Machine-learning estimates, not calculations

Calculations on trigonal Ag2F(01-11) covered by tetragonal Cr5B3(112) with ML-predicted r2SCAN+rVV10 yield an interfacial work of separation of 3.01 J/m2.
Calculations on spinel ZnRh2O4(111) covered by monoclinic V2O5(001) with ML-predicted r2SCAN+rVV10 yield an interfacial work of separation of 1.2 J/m2.
Calculations on monoclinic Y2Si2O7(110) covered by cubic BaSnO3(100) with ML-predicted r2SCAN+rVV10 yield an interfacial work of separation of 1.58 J/m2.
With ML-predicted r2SCAN+rVV10, we obtain for SiO2(100) [P4_12_12] covered by α-GaF3(10-14) an interfacial work of separation of 2.58 J/m2.
Calculations on Sr(001) on TiSi2(010) (C54 structure) with ML-predicted r2SCAN+rVV10 (remark: this method has passed no lab check, and failed one on pairs that react) yield an interfacial work of separation of 1.83 J/m2.
Calculations on Fd-3m SrPd2(100) on P4/nmm PrOI(001) with ML-predicted r2SCAN+rVV10 (remark: this method failed a lab check: work of separation) yield an interfacial work of separation of 0.63 J/m2.
With ML-predicted r2SCAN+rVV10, we obtain for SnSe(100) [Pnma] covered by hexagonal YB2(10-10) (remark: this method failed a lab check: work of separation) an interfacial work of separation of 1.86 J/m2.
Calculations on cubic SrMg(110) covered by hexagonal MoC(10-10) with ML-predicted r2SCAN+rVV10 yield an interfacial work of separation of 2.65 J/m2.
Calculations on P63/mmc Ti2GaC(0001) on Pm-3m CuAu3(110) with ML-predicted r2SCAN+rVV10 yield an interfacial work of separation of 4 J/m2.
With ML-predicted r2SCAN+rVV10, we obtain for rhombohedral PdCoO2(01-12) covered by cubic YH2(111) an interfacial work of separation of 2.65 J/m2.
With ML-predicted r2SCAN+rVV10, we obtain for tetragonal WSi2(001) covered by rhombohedral Ni3Se2(01-12) an interfacial work of separation of 1.21 J/m2.
Calculations on cubic Fe(100) covered by cubic ZrC(100) with ML-predicted r2SCAN+rVV10 yield an interfacial work of separation of 2.99 J/m2.
With ML-predicted r2SCAN+rVV10, we obtain for R-3m PtTe(0001) on P63mc InN(0001)B (remark: this method failed a lab check: work of separation) an interfacial work of separation of 0.94 J/m2.
Calculations on I41md TaAs(001) on Fm-3m Rb2PtCl6(100) with ML-predicted r2SCAN+rVV10 (remark: this method failed a lab check: work of separation) yield an interfacial work of separation of 0.17 J/m2.
With ML-predicted r2SCAN+rVV10, we obtain for M-GdNbO4(110) covered by hexagonal YCu5(10-10) (remark: this method failed a lab check: work of separation) an interfacial work of separation of 1.48 J/m2.
With ML-predicted r2SCAN+rVV10, we obtain for cubic ThO2(111) covered by tetragonal Pt2Si(112) (remark: this method failed a lab check: work of separation) an interfacial work of separation of 1.01 J/m2.
Calculations on P4/mmm TiAlN2(110) [rock salt (100)] on Pm-3m BaSnO3(110) with ML-predicted r2SCAN+rVV10 (remark: this method failed a lab check: work of separation) yield an interfacial work of separation of 2.56 J/m2.
With ML-predicted r2SCAN+rVV10, we obtain for I4/mmm In(101) on Fd-3m Si(100) (remark: this method failed a lab check: work of separation) an interfacial work of separation of 1.45 J/m2.
Calculations on Pnma TiB(101) on Im-3m Nb(110) with ML-predicted r2SCAN+rVV10 yield an interfacial work of separation of 5.26 J/m2.
With ML-predicted r2SCAN+rVV10, we obtain for hexagonal LiPd(0001) covered by cubic LaPd3(100) an interfacial work of separation of 2.84 J/m2.
Calculations on orthorhombic CsCuO(010) covered by cubic YZn(110) with ML-predicted r2SCAN+rVV10 (remark: this method failed a lab check: work of separation) yield an interfacial work of separation of 0.91 J/m2.
With ML-predicted r2SCAN+rVV10, we obtain for ε-GaSe(0001) covered by orthorhombic ScSi(010) (remark: this method failed a lab check: work of separation) an interfacial work of separation of 0.72 J/m2.
With ML-predicted r2SCAN+rVV10, we obtain for hexagonal WC(10-10) covered by face-centered cubic Pt(110) an interfacial work of separation of 4.83 J/m2.
With ML-predicted r2SCAN+rVV10, we obtain for Fm-3m YP(100) on Pm-3m KMgH3(100) (remark: this method failed a lab check: work of separation) an interfacial work of separation of 0.41 J/m2.